Estimates from a network trained on simulations for materials that may not exist (not calculations)

Within ML-r2SCAN+U, NiO2Tl2 [Immm] is found to have a vib. free energy (100 K) of 29.9 meV/atom. Within ML-DFT (r2SCAN), Co4CrGe2Mn4O8S3 [I-42m] is found to have a vib. free energy (100 K) of 51.7 meV/atom. Within ML-DFT (r2SCAN), CuIn5S8 [F-43m] is found to have a vib. free energy (100 K) of 30.8 meV/atom. calcium titanate (CaTiO3) [R3c] was studied in ML-DFT (r2SCAN), where its vib. free energy (100 K) equals 64.7 meV/atom. Within ML-DFT (r2SCAN), Cu2MgO6Te [R3] is found to have a vib. free energy (100 K) of 67.3 meV/atom. Sc2CuB4O10 [P21/c] was studied in ML-DFT (r2SCAN), where its vib. free energy (100 K) equals 106.3 meV/atom. LiSe8 [R-3m] was studied in ML-DFT (r2SCAN), where its vib. free energy (100 K) equals 17.4 meV/atom. Within ML-r2SCAN+rVV10, arsenic telluride (As2Te3) [P63cm] is found to have a vib. free energy (100 K) of 10.5 meV/atom. Ag2AlFeO4 [P-3m1] was studied in ML-r2SCAN+U, where its vib. free energy (100 K) equals 62.3 meV/atom. Br4KOOs [C2/m] was studied in ML-DFT (r2SCAN), where its vib. free energy (100 K) equals 24.6 meV/atom. Within ML-DFT (r2SCAN), Al9B3Ga4P16 [P1] is found to have a vib. free energy (100 K) of 58.8 meV/atom. SrTaTeO6 [P-31c] was studied in ML-DFT (r2SCAN), where its vib. free energy (100 K) equals 58.2 meV/atom.